However they are worded, all statements below give machine-learned estimates of the named method's results, not calculations or measurements. Some random noise has been added.

Applied to interstitial H and one vanadium atom in place of a host Zr atom in adjacent positions in the ZrO2 (P21/c) lattice, estimated HSE06 gives the neutral-pair binding energy (positive when the pair is more stable than its separate neutral parts) as 1.2 eV.
Next is a layer of Sb(0001) on a substrate of ZnO(10-10) (wurtzite structure) with 10.9 S atoms per square nanometre sandwiched between them (remark: not checked against measurements), where estimated r2SCAN puts the relaxed separation energy per unit area at 0.3 J/m2.
With exchange and correlation described by estimated r2SCAN, the relaxed separation work for an interface holding 10.4 atoms of Mn per square nanometre between Cu(111) and TeO2(101) (paratellurite structure) (remark: not checked against measurements) is 1.5 J/m2.
Turning to CaF2 with a single Mo interstitial sitting right next to Cr at an interstitial site, the estimated HSE06 binding energy (neutral pair relative to its separate neutral parts, positive if bound) amounts to 1.1 eV.
Modelling the 1NN complex of the Ru_i defect with the Hf_i defect in Ge with estimated HSE06, one finds that the pair stabilization energy (energy saved by combining two neutral defects into a neutral complex) is 1.5 eV.
Q: What is the estimated r2SCAN bulk-to-interface transfer energy (dopant energy at the best interface site minus that in the semiconductor) for an interface between GdSi2 (ThSi2 type) and Si(001) containing the N_i defect (remark: an idealized interface)? A: -2.93 eV.
Property: relaxed work of separation (impurity left on the energetically preferred surface); system: the interface between Cu(111) and NiSi(011) (MnP structure) containing P at an areal density of 11.3 nm^-2 (remark: this method has passed no lab check, and failed one on pairs that react); estimated r2SCAN+rVV10 value: 1.9 J/m².
For the first-neighbour pair formed by the O_i defect and substitutional Ru on the Ge site in SiGe, ordered as zinc blende (the real alloy is random) (remark: all defects neutral), we find the estimated HSE06 pairwise binding energy to be about 0.22 eV.
As for a dopant-vacancy complex of composition InBV in silicon, the total complex binding energy (summed formation energies of the neutral constituents minus that of the neutral cluster) with estimated HSE06 comes out at about 2.77 eV.
Note that the estimated HSE06 total binding energy (neutral cluster relative to all its separate neutral parts, positive if bound) for a dopant-vacancy complex of composition As2GaV in silicon is 4.6 eV.
Property: segregation energy (minimum dopant energy over interface sites minus its energy within the semiconductor); system: a substitutional Te atom at the interface of Ge(001) with an overlayer of Mo8P5 (remark: an idealized interface); estimated r2SCAN value: -2.46 eV.
For a vacancy with one B on neighbouring lattice sites in silicon with an interstitial Li atom attached, the trap binding energy (last interstitial only, all species neutral, positive if trapped) at the estimated HSE06 level of theory is 2.3 eV.
